Compound; Symmetry; Method; Remark; Result
melt-quenched amorphous Si–Ta–Ti–O–N (25.8 at.% Si, 5.5 at.% Ta, 3.1 at.% Ti, 53.8 at.% O and 11.8 at.% N); -; ML-HSE06; a learned potential made the glass; estimated gap with tail states 3.4 eV
orthorhombic BiFeS; Pbca, #61; ML-HSE06; -; estimated band gap 0.1 eV